# A fitted model's guesses for known or invented materials

[ML-r2SCAN+rVV10] Sn₃Al₂F₈ (No. 15) (remark: without LO-TO splitting): maximum zone-center phonon frequency (no LO-TO splitting) = 641 cm-1